ML-DFT (r2SCAN) predicts that La3Ir2In (Pnma) has a product of bulk resistivity and mean free path (ρ0λ) along the optimal axis of 27 ×10⁻¹⁶ Ω m². ML-r²SCAN+rVV10 shifted to the HSE06 gap predicts that C17H16HgO2La2 (#4) has an ideal solar cell efficiency η (thickness L = 0.5 μm, direct absorption) of 1 %. ML-HSE06 + spin-orbit coupling gives the Cd0.375Mg0.625S0.9375Te0.0625/Ge heterojunction, pseudomorphic on Si(001) a predicted Eg(Ge) of 0.57 eV. ML-DFT (r2SCAN) gives Nb12NiCu5C6 (#189) an abs(P(EF)) of 5 %. ML-r²SCAN+rVV10 predicts that CaSc2Se4 (Fd-3m) has a vibrational contribution to the free energy at 1000 K of -415 meV per atom. ML-DFT (r2SCAN) gives KTlBr4 (#152) an electron effective mass for density of states calculations of 0.6 m_e. ML-r²SCAN+U predicts that AlCrCuO4 (#74) has a zero-point vibrational energy of 77 meV per atom. ML-r²SCAN+rVV10 with HSE06 band edges predicts that the point defect Al_Sn in kesterite Ag2ZnSnTe4 (remark: further charges may be stable) has an Ec − ε(-1/0) of 0.8 eV. ML-DFT (r2SCAN) predicts that Ag4Cu2SbPSe8 (#1) has an elastic modulus (E) of 38 GPa. ML-DFT (r2SCAN) predicts that Sr4Ru2Ga5 (#10) has a mean atomic volume of 26 Å³ per atom. ML-DFT (r2SCAN) predicts that CaOs6Si4 (P-6m2) has a square root of the mean-square Fermi velocity of 3.1 ×10⁵ m/s. ML-DFT (r2SCAN) predicts that Ca4SnP4 (P-421c) has an E_coh of 3.9 eV/atom.